These calculated values have been blurred a little, so none is exact.

The value we adopt for the approximate PBE0 transition level above valence band (+2/0) of the Sn–H complex (Sn_Ga–H_i) in monoclinic ZnGaInO4 (P2/m, an ordered alloy) is about 3.1 eV.
The approximate HSE transition level above valence band (-3/-4) for the Be–vacancy complex (Be_Al–V_Al) in AlN (remark: Be_Al–v_Al(-4) may not be converged; Be_Al–v_Al can rearrange into a lower defect) is 4.16 eV.
For the transition level above valence band (+2/0) of P on Si's site next to P on Si's site in β-Si3N4 (P63/m), approximate PBE0 yields 3.00 eV.
Result for the vacancy–H complex (V_N–H_i) in AlN (remark: at or just beyond a band edge in HSE06), approximate r²SCAN level, transition level above valence band (-2/-3): about 5.29 eV.
Note that the approximate HSE transition level above valence band (0/-1) for a S dopant on a N site in AlN (remark: at or just beyond a band edge in HSE06) is about 5.41 eV.
When the Be–F complex (Be_Si–F_i) in 4H-SiC (remark: Be_Si–F_i can rearrange into a lower defect) is treated with approximate r²SCAN, the transition level above valence band (0/-1) is about 0.9 eV.
The table lists the approximate PBE0 transition level above valence band (-2/-3) for the Ga–Zn complex (Ga_Sn–Zn_Sn) in rutile SnO2 (P42/mnm) as about 2.73 eV.
The approximate PBE0 number for the transition level above valence band (+3/+2) of C on N's site next to a vacancy of Al in wurtzite AlN (P63mc) (remark: C_N–v_Al(+3) can rearrange into a lower defect; C_N–v_Al(+3) may not be converged; C_N–v_Al(+2) can rearrange into a lower defect; C_N–v_Al(+2) may not be converged; C_N–v_Al can rearrange into a lower defect) is 1.55 eV.
The approximate r²SCAN number for the transition level above valence band (+1/0) of the Sn–Ni complex (Sn_Si–Ni_i) in Si (remark: Sn_Si–Ni_i(0) is lower with its parts further apart) is 0.10 eV.
The transition level above valence band (+1/-1) for the Al–H complex (Al_Ga–H_i) in GaN, according to approximate r²SCAN, is about 2.25 eV.
For the Al–vacancy complex (Al_La–V_O) in A-type La2O3, approximate PBE0 gives the transition level above valence band (+1/0) as about 4.19 eV.
This section concerns the N–Li complex (N_O–Li_i) in monoclinic HfO2 (remark: N_O–Li_i(+6) may not be converged; N_O–Li_i(+5) may not be converged), whose transition level above valence band (+6/+5) in approximate r²SCAN is about -0.16 eV.
The approximate r²SCAN functional places the transition level above valence band (-1/-2) for a B dopant on a Mg site in MgO (remark: some electrons of B_Mg(-2) may be the host's own) at about 5.8 eV.
Going by approximate r²SCAN, the transition level above valence band (+1/0) for the P–vacancy complex (P_Si–V_Si) in 4H-SiC (P63mc) (remark: P_Si–v_Si(+1) can rearrange into a lower defect; P_Si–v_Si can rearrange into a lower defect) should be 0.6 eV.
Entry for P on Si's site next to interstitial O in beta-Si3N4 (P63/m) (remark: the host may rearrange around P_Si–O_i(-3)): approximate PBE0 transition level above valence band (-1/-3) = about 5.36 eV.
